Output of a DFT surrogate for possibly hypothetical materials (not calculations)

compound, space group, functional, lowest plasmon [eV]
Ce2Y3TiN6, C2/m, ML-r2SCAN, 10.0
Au3Ti7C2, #65, ML-r2SCAN, 13.6